Learned estimates of DFT results for known or invented materials.

Within ML-r2SCAN+rVV10, Rh(001) bonded to LaInO3(010) (orthorhombic perovskite structure) (remark: this method failed a lab check) is found to have a work of separation of 2.47 J/m².
Within ML-r2SCAN+rVV10, FeHg7As8P8 in R3 is found to have a formation energy of 0.14 eV per atom.
Ba2Hf2O7Sr in I4/mmm, tetragonal was studied in ML-r2SCAN meta-GGA, where its bulk modulus equals 137 GPa.
Within ML-r2SCAN+rVV10, Ni(001) bonded to B-terminated HfB2(0001) (aluminium diboride structure) (remark: this method failed a lab check) is found to have a work of separation of 5.51 J/m².
Co6Ir5Si in Im-3m, cubic was studied in ML-r2SCAN meta-GGA (remark: without LO-TO splitting), where its highest zone-center phonon equals 300 cm⁻¹.
The (100) surface plane of BaHg4Te5 in I-4, tetragonal was studied in ML-r2SCAN meta-GGA, where its surface energy equals 0.16 J/m².
the PdSi/GaN(000-1) metal-semiconductor junction was studied in ML-r2SCAN meta-GGA, where its interface energy equals 1.17 J/m².
Within ML-r2SCAN+rVV10, TiAl(101) on Ta-ended TaB2(0001) (aluminium diboride structure) (remark: this method failed a lab check) is found to have a work of separation of 4.64 J/m².
The (105) surface plane of Nb2TbTi4 in I4/mmm, tetragonal was studied in ML-r2SCAN meta-GGA, where its surface energy equals 1.74 J/m².
Within ML-r2SCAN meta-GGA, Cl6K2Ta in I4/mmm, tetragonal (remark: without LO-TO splitting) is found to have a highest zone-center phonon of 346 cm⁻¹.
MnBeAl4C4 in I4/mmm was studied in ML-r2SCAN meta-GGA, where its predicted band gap equals 0.00 eV.
The (001) surface plane of Ge2Hf2PbSn in Pmmn, orthorhombic was studied in an ML model of the study of adsorption in HSE06 (starting from r2SCAN's structures), where its adsorption energy of O by HSE06 equals 0.95 eV.
CsNaMgO2 in C2/c was studied in ML-r2SCAN meta-GGA, where its electronic permittivity by r2SCAN equals 3.08.
CeCl2Cs2S2 in I4/mmm, tetragonal was studied in ML-HSE06 hybrid DFT, where its predicted band gap equals 1.54 eV.
Within ML-r2SCAN meta-GGA, S in Ir at 550 K is found to have a free energy of segregation to grain boundaries of -1.88 eV.
Al3B3Ga2Sc2Te15 in Cc, monoclinic was studied in ML-r2SCAN+rVV10, where its shear modulus equals 17.8 GPa.
Within ML-r2SCAN with HSE06 band edges, interstitial Te in La2O2Te in I4/mmm (remark: further charges may be stable) is found to have a transition level above valence band (+1/0) of 0.57 eV.
Cl2CrCu3F5In2 in P-421m, tetragonal was studied in ML-r2SCAN+U, where its hole mass equals 7.9 m_e.
Within ML-r2SCANh, CaO3Ti in P63/mmc, hexagonal (remark: without LO-TO splitting) is found to have a highest zone-center phonon of 832 cm⁻¹.
The (001) surface plane of Mo4Nb4V in Fmmm, orthorhombic was studied in ML-r2SCAN meta-GGA, where its adsorption energy of C by r2SCAN equals 0.71 eV.
The (011) surface plane of BaLaNiPd in Pnma, orthorhombic was studied in ML-r2SCAN meta-GGA, where its work function equals 2.15 eV.
The Co(Bi) defect in BaBi2O6 in P-31m, trigonal was studied in ML-HSE06 hybrid DFT (remark: further charges may be stable), where its transition level above valence band (0/-1) equals 1.66 eV.
Within ML-r2SCAN meta-GGA, AcCuO8W2 in P-1, triclinic (remark: without LO-TO splitting) is found to have a highest zone-center phonon of 917 cm⁻¹.
Within ML-r2SCAN meta-GGA, amorphous Hf36Al35Zr29 oxide (remark: a learned potential made the glass) is found to have a static dielectric constant of 17.0.